Estimates, from a fitted model

Columns: ML-estimated ΔH_f [eV atom⁻¹]; ML-estimated Debye temperature [K]; ML-estimated melting temperature [K]
MoNb₂O₇ | -2.57 471 1701
Al₆Eu | -0.25 384 1242
Al₅H₉ | 0.01 455 567
Ge₃Ni | -0.15 358 834
F₄FeLi | -2.77 461 961
LiPH₂O₃ | -1.82 390 590
SbSSe | -0.24 188 756
BaH₂Se₂ | -1.01 159 784